Learned estimates of DFT results for materials that may not exist:

* junction between KNbxSb1−xO3 (x = 0.5) and AgTaxNb1−xO3 (x = 0.5), (001) orientation, at the in-plane lattice constant of PrScO3: an ML model of a dielectric-dependent hybrid with spin–orbit coupling (remark: this method failed a lab check) ΔE_v (first layer relative to the second layer) -0.91 eV
* junction between KxNa1−xNbO3 (x = 0.5) and SrxPb1−xSnO3 (x = 0.5), (001) orientation, at the in-plane lattice constant of LaLuO3: an ML model of a dielectric-dependent hybrid with spin–orbit coupling (remark: this method failed a lab check) ΔE_v (first layer relative to the second layer) -0.01 eV